{"formula": "Ge28Si23As49 glass", "xc": "ML-r2SCAN with HSE06's shift", "remark": "a learned potential made the glass; this method failed a lab check", "predicted Tauc gap [eV]": 0.92}
{"formula": "amorphous Sb69Ca31 oxynitride with 60% N", "xc": "ML-r2SCAN with HSE06's shift", "remark": "a learned potential made the glass; this method failed a lab check", "predicted Tauc gap [eV]": 2.46}
{"formula": "amorphous Hf55Si23Zr12Sr10 oxide", "xc": "ML-r2SCAN with HSE06's shift", "remark": "a learned potential made the glass; this method failed a lab check", "predicted Tauc gap [eV]": 5.60}
{"formula": "82SiO2·9.3B2O3·8.7SrO glass", "xc": "ML-r2SCAN with HSE06's shift", "remark": "a learned potential made the glass; this method failed a lab check", "predicted Tauc gap [eV]": 7.26}
{"formula": "74Bi2O3·26Ta2O5 glass", "xc": "ML-r2SCAN with HSE06's shift", "remark": "a learned potential made the glass; this method failed a lab check", "predicted Tauc gap [eV]": 3.51}
{"formula": "Ga13Te76Se11 glass", "xc": "ML-r2SCAN with HSE06's shift", "remark": "a learned potential made the glass; this method failed a lab check", "predicted Tauc gap [eV]": 0.62}
{"formula": "amorphous Ge14Se51S35", "xc": "ML-r2SCAN with HSE06's shift", "remark": "a learned potential made the glass; this method failed a lab check", "predicted Tauc gap [eV]": 1.88}
{"formula": "45.2HfO2·35.7SiO2·12.5Y2O3·6.5B2O3 glass", "xc": "ML-r2SCAN with HSE06's shift", "remark": "a learned potential made the glass; this method failed a lab check", "predicted Tauc gap [eV]": 5.93}
{"formula": "W0.81B0.19O1.502N0.809 glass", "xc": "ML-r2SCAN with HSE06's shift", "remark": "a learned potential made the glass; this method failed a lab check", "predicted Tauc gap [eV]": 3.16}
{"formula": "amorphous Cu64Si29La7 oxide", "xc": "ML-r2SCAN with HSE06's shift", "remark": "a learned potential made the glass; this method failed a lab check", "predicted Tauc gap [eV]": 3.90}
{"formula": "amorphous Hf38Al25P23La14 oxide", "xc": "ML-r2SCAN with HSE06's shift", "remark": "a learned potential made the glass; this method failed a lab check", "predicted Tauc gap [eV]": 6.07}
{"formula": "amorphous Hf26Sb25P10Se39", "xc": "ML-r2SCAN with HSE06's shift", "remark": "a learned potential made the glass; this method failed a lab check", "predicted Tauc gap [eV]": 1.42}
{"formula": "MgO0.048N0.635 glass", "xc": "ML-r2SCAN with HSE06's shift", "remark": "a learned potential made the glass; this method failed a lab check", "predicted Tauc gap [eV]": 2.42}
{"formula": "amorphous Al55Fe45 oxide", "xc": "ML-r2SCAN with HSE06's shift", "remark": "a learned potential made the glass; this method failed a lab check", "predicted Tauc gap [eV]": 4.09}
{"formula": "amorphous Si81B19 oxynitride with 56% N", "xc": "ML-r2SCAN with HSE06's shift", "remark": "a learned potential made the glass; this method failed a lab check", "predicted Tauc gap [eV]": 4.93}
{"formula": "Ti0.6La0.4O0.43N0.913 glass", "xc": "ML-r2SCAN with HSE06's shift", "remark": "a learned potential made the glass; this method failed a lab check", "predicted Tauc gap [eV]": 2.90}